ML estimates for possibly hypothetical materials (not simulated directly).

We ran ML-r²SCAN+rVV10 with HSE06 band edges on F-43m AlSb(110) on R-3m KErTe2(10-14) (remark: 4f levels left out) and found that its VBO (AlSb relative to KErTe2) is 0.40 eV.
We ran ML-r²SCAN+rVV10 with HSE06 band edges on Fm-3m KBr(100) on I4/mmm BaO2(110), lattice match 2 and found that its VBO (KBr relative to BaO2) is -1.38 eV.
When Fm-3m CdF2(111) on F-43m GaAs(111)A, fit 2 is calculated with ML-r²SCAN+rVV10 with HSE06 band edges, the VBO (CdF2 relative to GaAs) is -4.82 eV.
When Pnma YF3(010) on P213 FeSi(110) is calculated with ML-r²SCAN+rVV10 with HSE06 band edges, the VBO (YF3 relative to FeSi) is -5.70 eV.
We ran ML-r²SCAN+rVV10 with HSE06 band edges on R-3m SmSI(0001) on R-3m RbTbS2(10-14) (remark: 4f levels left out) and found that its VBO (SmSI relative to RbTbS2) is -1.44 eV.
We ran ML-r²SCAN+rVV10 with HSE06 band edges on Fm-3m BaF2(110) on F-43m BeS(111)B, lattice match 2 and found that its VBO (BaF2 relative to BeS) is -3.96 eV.
We ran ML-r²SCAN+rVV10 with HSE06 band edges on R-3c Ga2O3(01-12) on I-42d CuInS2(101) and found that its VBO (Ga2O3 relative to CuInS2) is -2.82 eV.
When Pm-3m K3OI(110) on F-43m ZnTe(110) is calculated with ML-r²SCAN+rVV10 with HSE06 band edges, the VBO (K3OI relative to ZnTe) is 1.54 eV.
When R-3m CuInO2(01-12) on Pnma SrGd2O4(100), fit 2 is calculated with ML-r²SCAN+rVV10 with HSE06 band edges (remark: 4f levels left out), the VBO (CuInO2 relative to SrGd2O4) is 0.75 eV.
We ran ML-r²SCAN+rVV10 with HSE06 band edges on Pnma SrSnO3(010) on I4/mmm Bi2O2Se(103) and found that its VBO (SrSnO3 relative to Bi2O2Se) is -1.66 eV.
When Fm-3m Li2S(110) on I4/mcm BaTe2(112) is calculated with ML-r²SCAN+rVV10 with HSE06 band edges, the VBO (Li2S relative to BaTe2) is -1.99 eV.
We ran ML-r²SCAN+rVV10 with HSE06 band edges on P63mc PbI2(0001) [4H polytype] on R-3m Ca2Pt3O8(0001) and found that its VBO (PbI2 relative to Ca2Pt3O8) is -1.50 eV.
We ran ML-r²SCAN+rVV10 with HSE06 band edges on P4/ncc Sr3SiO5(110) on R-3 CaPtF6(01-12) and found that its VBO (Sr3SiO5 relative to CaPtF6) is 2.64 eV.
We ran ML-r²SCAN+rVV10 with HSE06 band edges on F-43m ZnS(110) on P63/mmc MoSe2(0001) and found that its VBO (ZnS relative to MoSe2) is -1.37 eV.
When P4/nmm LaOBr(001) on Fm-3m TbN(100) is calculated with ML-r²SCAN+rVV10 with HSE06 band edges (remark: 4f levels left out), the VBO (LaOBr relative to TbN) is -3.98 eV.
When Fm-3m ZrO2(111) on Pm-3m CsBr(110) is calculated with ML-r²SCAN+rVV10 with HSE06 band edges, the VBO (ZrO2 relative to CsBr) is -0.69 eV.
When I4/mmm K2HgO2(110) on Fd-3m Si(100) is calculated with ML-r²SCAN+rVV10 with HSE06 band edges, the VBO (K2HgO2 relative to Si) is -2.06 eV.
We ran ML-r²SCAN+rVV10 with HSE06 band edges on Pbam Bi2Al4O9(001) on F-43m InP(100) and found that its VBO (Bi2Al4O9 relative to InP) is -1.81 eV.
We ran ML-r²SCAN+rVV10 with HSE06 band edges on F-43m SiC(110) on F-43m CdS(110) and found that its VBO (SiC relative to CdS) is 0.35 eV.
We ran ML-r²SCAN+rVV10 with HSE06 band edges on Pnma PbBi2S4(001) on Fm-3m CaO(100), lattice match 2 and found that its VBO (PbBi2S4 relative to CaO) is 0.61 eV.
When R-3m Bi2Te2Se(0001) on Fm-3m MgSe(100) is calculated with ML-r²SCAN+rVV10 with HSE06 band edges, the VBO (Bi2Te2Se relative to MgSe) is 0.01 eV.
We ran ML-r²SCAN+rVV10 with HSE06 band edges on P-3m1 CaO2H2(0001) on Pnma YScO3(100), lattice match 2 and found that its VBO (CaO2H2 relative to YScO3) is -0.71 eV.
When R-3m NaHoS2(10-14) on Pm-3m SrTiO3(100) is calculated with ML-r²SCAN+rVV10 with HSE06 band edges (remark: 4f levels left out), the VBO (NaHoS2 relative to SrTiO3) is 1.74 eV.
We ran ML-r²SCAN+rVV10 with HSE06 band edges on Cmc21 SrBi2Ta2O9(100) on I-42d CdGeAs2(100) and found that its VBO (SrBi2Ta2O9 relative to CdGeAs2) is -2.90 eV.
We ran ML-r²SCAN+rVV10 with HSE06 band edges on P-3m1 MgBr2(0001) on Fm-3m MgO(100) and found that its VBO (MgBr2 relative to MgO) is -1.71 eV.
We ran ML-r²SCAN+rVV10 with HSE06 band edges on R-3c IrF3(10-14) on P42/nmc Zn3P2(100) and found that its VBO (IrF3 relative to Zn3P2) is -0.51 eV.
We ran ML-r²SCAN+rVV10 with HSE06 band edges on P3221 SiO2(10-10) on Fm-3m CaSe(100) and found that its VBO (SiO2 relative to CaSe) is -3.17 eV.
We ran ML-r²SCAN+rVV10 with HSE06 band edges on Ibam SiS2(010) on Pmn21 Cu3AsS4(110) and found that its VBO (SiS2 relative to Cu3AsS4) is -1.63 eV.
When R-3m SrNiF6(10-10) on C2/c SrAl4O7(001) is calculated with ML-r²SCAN+rVV10 with HSE06 band edges, the VBO (SrNiF6 relative to SrAl4O7) is -2.48 eV.
We ran ML-r²SCAN+rVV10 with HSE06 band edges on Fd-3m C(111) on R-3m Sb2Te2Se(0001) and found that its VBO (C relative to Sb2Te2Se) is -1.31 eV.
When P-4m2 AlGaAs2(100) [zincblende (110)] on I-43m Li3NbO4(100) is calculated with ML-r²SCAN+rVV10 with HSE06 band edges, the VBO (AlGaAs2 relative to Li3NbO4) is 3.52 eV.
When F-43m ErNiSb(110) on P4mm BaTiO3(100), fit 2 is calculated with ML-r²SCAN+rVV10 with HSE06 band edges (remark: 4f levels left out), the VBO (ErNiSb relative to BaTiO3) is 3.28 eV.